# A fitted model's guesses for materials that may not exist

ML-DFT (r2SCAN) run on In4AgH3O8 (P4/mmm, no. 123) finished: average sound velocity = 2.91 km s⁻¹
ML-DFT (r2SCAN) run on Ba12Y4ZnGeB2 (R-3m, no. 166) finished: average sound velocity = 1.60 km s⁻¹
ML-r2SCAN+rVV10 run on Ca3GeTe4 (Cmmm, no. 65) finished: average sound velocity = 2.70 km s⁻¹
ML-DFT (r2SCAN) run on NaSmZrO4 (P4/nmm) finished: average sound velocity = 3.40 km s⁻¹